Predictions of a model fitted to DFT for real and hypothetical materials (not calculations):

two-layer GaSb<sub>2</sub>S<sub>4</sub>Cl | ML-r2SCAN+rVV10 (remark: this method failed a lab check) | separation work: 0.370 J m-2
BeO(0001)A/FeGa<sub>3</sub>(001) | ML-r2SCAN+rVV10 with HSE06 band edges | valence band offset of the film with respect to the substrate: -4.36 eV
amorphous SiO<sub>2</sub>–HfO<sub>2</sub> dielectric stack incorporating a layer of Ag–Ca–O with cation fractions of 75% Ag and 25% Ca | ML-r²SCAN (remark: a learned potential made the glass; this method failed a lab check; the HfO2 is largely crystalline) | threshold voltage shift: -0.977 V
NiB on SiGe(001) | ML-r2SCAN with HSE06 band edges (remark: this method failed a lab check) | Schottky barrier to the conduction band: 0.70 eV
amorphous Nb–Bi–La–O (14.4 at.% Nb, 12 at.% Bi, 7.9 at.% La and 65.8 at.% O) | ML-r2SCAN+rVV10 (remark: a learned potential made the glass) | dens.: 6.44 g/cm3
Mo on diamond(001) | ML-r2SCAN with HSE06 band edges (remark: this method failed a lab check) | Schottky barrier to the conduction band: 4.15 eV
Fm-3m PbTe(111) on Fm-3m ZrO2(110) | ML-r2SCAN+rVV10 (remark: this method failed a lab check) | interface separation energy: 0.61 J m-2
Cd<sub>2</sub>SnSiP<sub>4</sub> in I-4, Cr replacing Sn | an ML model of the study of a defect (r2SCAN, against HSE06's band edges) (remark: further charges may be stable) | energy of formation of the defect with the Fermi energy at the gap centre, in the growth limit that favours it: 1.35 eV
KHf<sub>4</sub>Ta<sub>6</sub>NbGe<sub>6</sub>C<sub>8</sub> in P4/mmm | ML-r²SCAN | bulk modulus: 106 GPa
HfGe<sub>53</sub> in F-43m | ML-r2SCAN+rVV10 | G: 50 GPa
amorphous SiO<sub>2</sub>–HfO<sub>2</sub> dielectric stack incorporating a layer of W–Mg–O with cation fractions of 75% W and 25% Mg | ML-r²SCAN (remark: a learned potential made the glass; this method failed a lab check; the HfO2 is largely crystalline) | threshold voltage shift: -0.194 V
Cu<sub>3</sub>Au<sub>4</sub>Ga in I4/mmm, (1 1 4) surface plane | ML-r²SCAN | work function: 4.92 eV
Mn2Al3Si2Ni11 in R3m, (10-14) surface | ML-GGA-PBEsol | work function: 4.62 eV
Cs<sub>4</sub>FeRuO<sub>6</sub> in Amm2 | ML-r2SCAN+U | predicted band-gap energy: 1.03 eV
Mo<sub>3</sub>Ru/SiO<sub>2</sub> | ML-r²SCAN (remark: a learned potential made the glass) | work of adhesion W<sub>ad</sub> for rigid separation: 1.61 J m-2
I41/a HfGeO4(112) on P-6m2 InS(0001) | ML-r2SCAN+rVV10 (remark: this method failed a lab check) | interface separation energy: 0.33 J m-2
Pt<sub>6</sub>Ga<sub>5</sub> in P2<sub>1</sub>/m, (1 0 0) surface plane | ML-RPBE | energy of hydrogen adsorption with the revised Perdew–Burke–Ernzerhof (RPBE) functional: -0.19 eV
Co3Mo on amorphous HfO2 | ML-r²SCAN (remark: a learned potential made the glass) | work of adhesion W<sub>ad</sub> for rigid separation: 2.27 J m-2
Ga<sub>4</sub>SbP<sub>3</sub> in P-43m, K interstitial, in the growth environment that most promotes this defect | ML-r2SCAN+rVV10 with HSE06 band edges (remark: further charges may be stable) | midgap formation energy: 4.07 eV
O-doped Mo at 500 K | ML-r²SCAN | free energy of grain boundary segregation: -2.69 eV
BaCaTe<sub>2</sub> in P-3m1 | ML-r2SCAN+rVV10 | hole effective mass m<sub>h</sub>*: 0.59 mₑ
Ag, dilute Si solute | ML-r²SCAN | solution enthalpy referenced to the pure solute element: 0.88 eV
LaAlSiO<sub>4</sub> in Pna2<sub>1</sub> | ML-r²SCAN | bulk modulus: 89 GPa
FeScLu<sub>2</sub>O<sub>6</sub> in R3 | ML-r2SCAN+U and HSE06 | optical permittivity ε<sub>opt</sub>: 4.24